Predictions of a model fitted to DFT for materials that may not exist (not first-principles results):

Calculations on orthorhombic LiBaAs (lithium barium arsenide) [Pnma] with ML-r2SCAN meta-GGA yield a hole density of states mass of 0.7 m_e.
With ML-r2SCAN meta-GGA, we obtain for monoclinic YTaO4 (yttrium tantalate) [C2/m] a hole density of states mass of 6 m_e.
With ML-r2SCAN meta-GGA, we obtain for monoclinic K3Rh2CrO6 (potassium rhodium chromium oxide) [C2/m] a hole density of states mass of 10 m_e.
With ML-r2SCAN+rVV10, we obtain for cubic K3LuSe3 (potassium lutetium selenide) [P2_13] a hole density of states mass of 8 m_e.
Calculations on BaSn2F8 [P-1] with ML-r2SCAN+rVV10 yield a hole density of states mass of 7 m_e.
Calculations on triclinic C32H22F2N6CuS4 [P-1] with ML-r2SCAN+rVV10 yield a hole density of states mass of 7 m_e.
With ML-r2SCAN+U, we obtain for triclinic BaGaSbO6 [P-1] a hole density of states mass of 8 m_e.
With ML-r2SCAN+U, we obtain for monoclinic Sr9Cr2Mo6W4O33 [Cm] a hole density of states mass of 3.3 m_e.
Calculations on monoclinic SrV4O8 (strontium vanadium oxide) [C2/m] with ML-r2SCAN+U yield a hole density of states mass of 2.9 m_e.
Calculations on K3RbRu2O8 [P-3m1] with ML-r2SCAN meta-GGA yield a hole density of states mass of 17 m_e.
Calculations on cubic Ra2HfTeO6 [Fm-3m] with ML-r2SCAN meta-GGA yield a hole density of states mass of 1.8 m_e.
Calculations on trigonal CsKHgF6 (cesium potassium mercury fluoride) [P3m1] with ML-r2SCAN meta-GGA yield a hole density of states mass of 17 m_e.
Calculations on triclinic SrSbF5 [P-1] with ML-r2SCAN meta-GGA yield a hole density of states mass of 8 m_e.
Calculations on triclinic Cu2NbV3(PO4)6 [P1] with ML-r2SCAN+U yield a hole density of states mass of 12 m_e.
Calculations on monoclinic RbAgBr3 (rubidium silver bromide) [C2/m] with ML-r2SCAN+rVV10 yield a hole density of states mass of 1.9 m_e.
With ML-r2SCAN meta-GGA, we obtain for cubic Mg2Sn (magnesium stannide) [Fm-3m] a hole density of states mass of 1.3 m_e.
With ML-r2SCAN+U, we obtain for triclinic B2CoO5 [P1] a hole density of states mass of 7 m_e.
Calculations on triclinic Te5H12Se5N4O10 [P-1] with ML-r2SCAN+rVV10 yield a hole density of states mass of 5 m_e.
Calculations on triclinic AuTe(SO4)2 [P-1] with ML-r2SCAN meta-GGA yield a hole density of states mass of 8 m_e.
Calculations on CsHTa2O5 [Pnma] with ML-r2SCAN meta-GGA yield a hole density of states mass of 9 m_e.
Calculations on monoclinic NiPt3(SO4)4 [Pm] with ML-r2SCAN+U yield a hole density of states mass of 3.8 m_e.
With ML-r2SCAN+rVV10, we obtain for rhombohedral KCeS2 (potassium cerium sulfide) [R-3m] a hole density of states mass of 23 m_e.
Calculations on Cd3PdBr8 [C2/m] with ML-r2SCAN+rVV10 yield a hole density of states mass of 5 m_e.
With ML-r2SCAN meta-GGA, we obtain for tetragonal NdMnO4 (neodymium manganese oxide) [I4_1/amd] a hole density of states mass of 6 m_e.